Neural-network predictions.

ML-HSE06 run on amorphous (SiO₂)₀.₅₂₉(Y₂O₃)₀.₂₅₇(Ta₂O₅)₀.₂₁₃ (remark: a learned potential made the glass) finished: predicted E_gap (incl. tail states) = 5.2 eV
ML-DD-RSH-CAM with spin-orbit coupling run on orthorhombic Sr₅HfTi₄O₁₅ (No. 35) finished: predicted band gap = 4.5 eV
ML-r2SCAN+rVV10 with HSE06 band edges run on cubic NaPrTe₂ (No. 227), tellurium-site phosphorus, Δμ at the growth limit of lowest defect ΔH_f (remark: further charges may be stable) finished: formation energy for E_F in the middle of the band gap = 1.0 eV
ML-r2SCAN+rVV10 run on FrKCl2 (R-3m) finished: m_e* = 0.4 m_0
ML-r2SCAN+U+rVV10 run on tetragonal Tl₄VCl₆ (No. 128) (remark: without LO-TO splitting) finished: highest phonon wavenumber at q = 0 (without LO–TO splitting) = 268 cm⁻¹
ML-r2SCAN run on orthorhombic ZrTaP₂(111) surface (No. 59) finished: E_vac − E_F = 4.1 eV
ML-r2SCAN run on Dy3Ti6Fe3B12C2 (P3) finished: room-temperature resistivity = 85 uOhm cm
ML-r2SCAN run on orthorhombic BaBePH(001) surface (No. 67) finished: γ_surf = 0.6 J m⁻²
ML-r2SCAN+rVV10 run on Al₃Sc(111)/Hf-terminated HfB₂(0001) stack (remark: this method failed a lab check) finished: work of separation (WoS) = 3.6 J m⁻²
ML-r2SCAN run on monoclinic Mg₁₉MnAlPd₃O₂₈ (No. 15) finished: shear modulus μ = 100 GPa
ML-r2SCAN+rVV10 run on La6PtTe2 (P-62m) finished: ω_p = 2.0 eV
ML-r2SCAN on a learned potential's paths run on cubic HfTi₃N₄ (No. 221), vacancy-mediated nitrogen self-diffusion, path: the easiest finished: E_m = 2.8 eV
ML-r2SCAN run on orthorhombic Sr₂TaAl₁₀Pt₅ (No. 63) finished: enthalpy of formation = -0.9 eV/atom
an ML model of a learned potential run on amorphous Si₃₁As₂₆Te₄₃ (at.%) finished: specific mass = 4.4 g cm⁻³
ML-r2SCAN run on triclinic Ag₃Au₄Ga₄ (No. 2) finished: predicted band gap = 0.0 eV
ML-r2SCAN+U and HSE06 run on monoclinic CaCrCl₅ (No. 15) finished: clamped-ion dielectric permittivity ε(∞) = 3.1
ML-r2SCAN+U run on trigonal Ba₃MnSb₂O₆ (No. 164) (remark: without LO-TO splitting) finished: highest phonon wavenumber at q = 0 (without LO–TO splitting) = 614 cm⁻¹
ML-r2SCAN+U run on orthorhombic FrMnGaF₆(103) surface (No. 74) finished: γ_surf = 0.5 J m⁻²
ML-r2SCAN run on trigonal Y₂H₂TeS (No. 164) finished: effective mass of holes = 0.4 m_0
ML-r2SCAN run on cubic NbPd₂Ni (No. 225) finished: ω_p = 4.1 eV
ML-r2SCAN+rVV10 run on amorphous (ZnO)₀.₄₀₆(SnO₂)₀.₃₁(SiO₂)₀.₂₁₄(Ga₂O₃)₀.₀₇ (remark: a learned potential made the glass) finished: gravimetric density = 5.2 g cm⁻³
ML-r2SCAN+rVV10 run on amorphous Sb30Nb19Si35Te16 (remark: a learned potential made the glass) finished: gravimetric density = 5.4 g cm⁻³
ML-r2SCAN run on rhombohedral Ra₂AuScO₄(101̄7) surface (No. 161) finished: ionization potential (IP) = 3.5 eV
ML-r2SCAN+rVV10 run on CdInGaSe₄ bilayer (remark: this method failed a lab check) finished: interlayer separation energy = 0.27 J m⁻²
ML-r2SCAN run on film of PdGa on ZnSe(001) finished: specific interfacial energy = 1.1 J m⁻²
ML-r2SCAN run on tetragonal YVO₄ (yttrium orthovanadate) (No. 141) finished: static dielectric constant ε_0 = 11
ML-r2SCAN run on amorphous Ti₅₃Al₄₁B₆ (at.%) (remark: a learned potential made the glass) finished: gravimetric density = 3.9 g cm⁻³
ML-HSE06 run on Sr4CrNbO8 (Cmmm) finished: clamped-ion dielectric permittivity ε(∞) = 4.0
ML-r2SCAN with hybrid band edges run on amorphous GaTaO₄ gate dielectric on Si (remark: a learned potential made the glass; this method failed a lab check) finished: conduction band offset (CBO, barrier for electrons) = 0.7 eV
an ML model of a dielectric-dependent hybrid+SOC run on junction between Sr₀.₅Ca₀.₅HfO₃ and Ba₀.₅Sr₀.₅TiO₃, coherently strained to (001)-oriented Sr₀.₅Ca₀.₅Hf₀.₂₅Sn₀.₇₅O₃ (remark: this method failed a lab check) finished: band offset CBM(Ba₀.₅Sr₀.₅TiO₃) − CBM(Sr₀.₅Ca₀.₅HfO₃) = -2.4 eV
ML-HSE06 run on tetragonal MgIn₂SnAs₄ (No. 121), tin-site aluminum (remark: further charges may be stable) finished: (0/-1) thermodynamic transition level above the valence band edge = 0.0 eV
ML-r2SCAN+rVV10 run on orthorhombic P (phosphorus) (No. 64), dilute limit of Sn doping finished: heat of solution with respect to the pure elemental solute = 0.9 eV